Machine-learning estimates, not calculations

I4/mcm Ta2Ni(110) on Fd-3m LiGa(110) was studied in ML-r2SCAN+rVV10, where its interfacial work of separation equals 3.13 J m⁻².
rhombohedral MoS2 (0001) on a tetragonal BaTiO3 (100) substrate was studied in ML-r2SCAN+rVV10, where its interfacial work of separation equals 0.61 J m⁻².
Within ML-r2SCAN+rVV10, orthorhombic Pd3S (001) on a bcc Cs (100) substrate is found to have an interfacial work of separation of 1.36 J m⁻².
Within ML-r2SCAN+rVV10, hexagonal LaGa2 (10-11) on a cubic SrMg (110) substrate is found to have an interfacial work of separation of 1.51 J m⁻².